# ML estimates for real and hypothetical materials (not simulated directly)

- InAlS3 in R-3, Al on In's site: ML-DD-RSH-CAM (remark: further charges may be stable) transition level above valence band (+1/0) 0.25 eV
- rhombohedral silver bismuth disulfide in No. 166, H_i defect: ML-DD-RSH-CAM (remark: further charges may be stable) transition level above valence band (+1/0) 1.05 eV
- tetragonal Al1 Cu1 Ge1 S4 in No. 82, Sn_Cu defect: ML-HSE06 (remark: further charges may be stable) transition level above valence band (+1/0) 2.11 eV
- Cr2GeO5 in P41, Pr on Cr's site: ML-HSE06 (remark: further charges may be stable; 4f levels left out) transition level above valence band (+1/0) 0.58 eV
- monoclinic Ca1 Ge2 O3 in No. 15, V_O defect: ML-HSE06 (remark: further charges may be stable) transition level above valence band (+1/0) 0.71 eV
- monoclinic Mg2 Na3 Nb1 O6 in No. 12, F_O defect: ML-HSE06 (remark: further charges may be stable) transition level above valence band (+1/0) 4.36 eV
- zinc-blende mercuric telluride, Te_i defect: ML-HSE06 (remark: further charges may be stable) transition level above valence band (+1/0) 0.15 eV
- tetragonal B4 C1 O4 in No. 82, N_O defect: ML-r²SCAN with HSE06 band edges (remark: further charges may be stable) transition level above valence band (+1/0) 0.77 eV
- rhombohedral zinc metagermanate in No. 161, O_i defect: ML-HSE06 (remark: further charges may be stable) transition level above valence band (+1/0) 0.89 eV
- rhombohedral Cu1 La1 O2 in No. 166, Mg_Cu defect: ML-HSE06 (remark: further charges may be stable) transition level above valence band (+1/0) 2.66 eV
- rhombohedral Mg3 Mo1 O6 in No. 148, V_O defect: ML-r²SCAN with HSE06 band edges (remark: further charges may be stable) transition level above valence band (+1/0) 3.63 eV
- monoclinic Mo2 O9 Zn3 in No. 11, Mn_Zn defect: ML-HSE06 (remark: further charges may be stable) transition level above valence band (+1/0) 1.93 eV
- Ca2SiSe4 in Pnma, Tm on Ca's site: ML-HSE06 (remark: further charges may be stable; 4f levels left out) transition level above valence band (+1/0) 3.00 eV
- monoclinic ordered SiSe1.5S0.5 in No. 8, P_Si defect: ML-r²SCAN+rVV10 with HSE06 band edges (remark: further charges may be stable) transition level above valence band (+1/0) 1.47 eV
- Ca2Sb2O7 in Imma, Pm on Ca's site: ML-HSE06 (remark: further charges may be stable; 4f levels left out) transition level above valence band (+1/0) 3.80 eV
- rhombohedral Li4 P2 Sr1 in No. 166, La_Sr defect: ML-HSE06 (remark: further charges may be stable) transition level above valence band (+1/0) 1.63 eV